Estimates for ideal, clean interfaces

formula & method & remark & W_sep [J m-2] \\
\hline
cubic Pd (111)/hexagonal YSi2 (11-20) junction & ML-estimated r²SCAN+rVV10 & - & 3.8 \\
orthorhombic Ca2Si (011)/rhombohedral Ba2NF (0001) junction & ML-estimated r²SCAN+rVV10 & - & 0.8 \\
cubic TiN (100)/TiSi2 (111) [Fddd] junction & ML-estimated r²SCAN+rVV10 & - & 1.2 \\
cubic TiC (100)/trigonal SrMg2As2 (0001) junction & ML-estimated r²SCAN+rVV10 & this method failed a lab check: work of separation & 1 \\
monoclinic Cu2SiS3 (010)/tetragonal KrF2 (112) junction & ML-estimated r²SCAN+rVV10 & - & 2.2 \\
tetragonal FePt (101)/orthorhombic Ni2Ge (100) junction & ML-estimated r²SCAN+rVV10 & - & 3 \\
orthorhombic Ba3P4 (010)/cubic NaCl (100) junction & ML-estimated r²SCAN+rVV10 & - & 0.3 \\
trigonal HfTe2 (0001)/tetragonal CoPt (101) junction & ML-estimated r²SCAN+rVV10 & - & 1 \\
cubic ThSe (100)/cubic TbHg (100) junction & ML-estimated r²SCAN+rVV10 & - & 1.7 \\
orthorhombic Nb3B4 (001)/orthorhombic ZnSiN2 (010) junction & ML-estimated r²SCAN+rVV10 & this method failed a lab check: work of separation & 2.9 \\
Al(111) on HfSiO4(101) (zircon structure) & ML-estimated r²SCAN+rVV10 & this method failed a lab check: a work of adhesion's change between two substrates & 1.2 \\
rhombohedral Mo3Te4 (10-11)/hexagonal CoSn (20-21) junction & ML-estimated r²SCAN+rVV10 & - & 1.1 \\
Fm-3m NiSi2(111) on P-6m2 WC(10-11) & ML-estimated r²SCAN+rVV10 & - & 3.3 \\
cubic LaH2 (111)/tetragonal MoO2 (001) junction & ML-estimated r²SCAN+rVV10 & - & 2.3 \\
Fm-3m Li3Sb(110) on P63/mmc LiO(10-12) & ML-estimated r²SCAN+rVV10 & - & 1.5 \\
hexagonal La (0001)/trigonal PdTe2 (0001) junction & ML-estimated r²SCAN+rVV10 & - & 2.4 \\
tetragonal TaO2 (110)/TiSi2 (001) [Fddd] junction & ML-estimated r²SCAN+rVV10 & - & 2 \\
hexagonal CuS (0001)/tetragonal TiAl (101) junction & ML-estimated r²SCAN+rVV10 & - & 3.2 \\
tetragonal Hf2Si (001)/cubic ZrRu (100) junction & ML-estimated r²SCAN+rVV10 & - & 5.8 \\
cubic SrCl2 (110)/HfO2 (110) [Pca2_1] junction & ML-estimated r²SCAN+rVV10 & - & 1.5 \\
cubic YSe (100)/rhombohedral AgScO2 (01-12) junction & ML-estimated r²SCAN+rVV10 & this method failed a lab check: work of separation & 1.4 \\
tetragonal MnF2 (100)/orthorhombic YScO3 (001) junction & ML-estimated r²SCAN+rVV10 & - & 1.8 \\
cubic HfIr3 (111)/cubic Li (110) junction & ML-estimated r²SCAN+rVV10 & - & 2.7 \\
cubic LaPd3 (110)/cubic SrTl (110) junction & ML-estimated r²SCAN+rVV10 & - & 2.7 \\